## Zr6MnSn2 [P-62m]
ML-r2SCAN meta-GGA results
RMS Fermi velocity: 2.55 ×10⁵ m/s

## Zr3NbTe8 [R-3m, rhombohedral]
ML-r2SCAN+rVV10 results
RMS Fermi velocity: 4.39 ×10⁵ m/s

## Mg5Hf2Ag2 [Cmce]
ML-r2SCAN meta-GGA results
RMS Fermi velocity: 3.97 ×10⁵ m/s

## ScNi12B6 [R-3m, rhombohedral]
ML-r2SCAN meta-GGA results
RMS Fermi velocity: 2.93 ×10⁵ m/s

## CsAg3Br6 [Cmmm]
ML-r2SCAN+rVV10 results
RMS Fermi velocity: 3.26 ×10⁵ m/s

## MgZr4Zn [P4/mmm, tetragonal]
ML-r2SCAN meta-GGA results
RMS Fermi velocity: 3.36 ×10⁵ m/s

## YGa12Al7 [R-3, rhombohedral]
ML-r2SCAN meta-GGA results
RMS Fermi velocity: 7.51 ×10⁵ m/s

## V4SiC2Pb [P-6m2, hexagonal]
ML-r2SCAN meta-GGA results
RMS Fermi velocity: 3.26 ×10⁵ m/s

## ScTi4AlF4 [Pn-3, cubic]
ML-r2SCAN meta-GGA results
RMS Fermi velocity: 1.54 ×10⁵ m/s

## Ag2HCl6 [C2/c, monoclinic]
ML-r2SCAN+rVV10 results
RMS Fermi velocity: 2.17 ×10⁵ m/s

## BaFe3Cd3 [Pmmn]
ML-r2SCAN meta-GGA results
RMS Fermi velocity: 3.34 ×10⁵ m/s

## Ba3Zr9IrN6 [P63/m]
ML-r2SCAN meta-GGA results
RMS Fermi velocity: 2.67 ×10⁵ m/s

## Ti2PdSr2 [P4/mbm, tetragonal]
ML-r2SCAN meta-GGA results
RMS Fermi velocity: 2.11 ×10⁵ m/s

## TaCo5 [F-43m]
ML-r2SCAN meta-GGA results
RMS Fermi velocity: 2.04 ×10⁵ m/s

## Zn4CuNiPt2 [Pmm2, orthorhombic]
ML-r2SCAN meta-GGA results
RMS Fermi velocity: 8.3 ×10⁵ m/s

## Sc6Sb3As2S [P-3, trigonal]
ML-r2SCAN+rVV10 results
RMS Fermi velocity: 5.33 ×10⁵ m/s